Estimated by a model fitted to DFT

Compound	Symmetry	Case	Functional	Remark	Result
polar orthorhombic HfO2	Pca21	Be_i interstitial beside substitutional Sn on the Hf sublattice	ML-estimated HSE06	-	binding energy with pair and constituents neutral 0.85 eV
GaN	P63mc	vacancy-mediated barium diffusion, wurtzite, on Ga's site, paired with a vacancy of Ga, charge -4	surrogate r2SCAN	-	energy barrier for diffusion (excluding formation) 2.69 eV
Cu2O	Pn-3m	complex of La substituting for Cu and the Mn_i defect at nearest-neighbour separation	ML-predicted HSE06	shallow levels aren't counted	transition level above valence band (+2/+1) 0.65 eV
3C-SiC	-	Al_C substitution paired with aluminum substituting for silicon	surrogate HSE06	-	binding energy (positive if they attract) (Al_C(+1) + Al_Si(-1) → Al_C–Al_Si(0)) 1.1 eV
bixbyite Sc2O3	-	interstitial N atom paired with Ca occupying one Sc site at nearest-neighbour distance	ML-HSE06	shallow levels aren't counted	+3/+2 charge-state transition energy above the VBM 0.16 eV
Hf0.5Zr0.5O2 in hafnia's polar orthorhombic form, with Hf and Zr in alternate (001) planes	-	Cu on the Hf sublattice next to substitutional Te on the O site	ML-HSE06	shallow levels aren't counted	+1/0 charge-state transition energy above the VBM 2.32 eV
tetragonal GeO2	-	single K interstitial next to Mg substituting for Ge	ML-predicted HSE06	-	pair binding energy (Mg_Ge(0) + K_i(+1) → Mg_Ge–K_i(+1)) 0.67 eV
bulk 2H-MoS2	-	substitutional selenium on the sulfur sublattice beside fluorine replacing a sulfur atom	estimated HSE06	shallow levels aren't counted	energy of the +1/0 transition above the valence band top 0.54 eV
monoclinic ZrO2	-	Ti on interstitial sites with charge +3	estimated r2SCAN	-	migration enthalpy 2.43 eV
alpha-quartz SiO2	-	Sn_Si-K_i pair	ML-HSE06	-	binding energy (positive if they attract) (between neutral defects) 2.67 eV
beta-Ga2O3	C2/m	single F atom replacing O with an interstitial Cr atom as its nearest neighbour	ML-estimated HSE06	shallow levels aren't counted	transition level above valence band (+2/+1) 3.27 eV
InGaAs2	-	W atom at an interstitial site carrying total charge +4, ordered zinc-blende	ML-r2SCAN	-	migration barrier 1.3 eV
wurtzite AlN	-	B_Al-C_i complex	ML-HSE06	shallow levels aren't counted	ε(+2/+1) − E_V 2.15 eV
InP	-	mobile interstitial Pt carrying total charge 0, zinc-blende	ML-HSE06	-	migration enthalpy 0.75 eV
c-BN	-	Br_N substitutional defect directly beside the Sr-on-B substitution	ML-predicted HSE06	-	binding energy when E_F lies at mid-gap 2.26 eV
zinc-blende GaAs	-	oxygen atom occupying an arsenic site beside substitutional fluorine on the arsenic sublattice	ML-HSE06	-	fixed-charge binding energy for F_As(0) + O_As(+1) → F_As–O_As(+1) 1.06 eV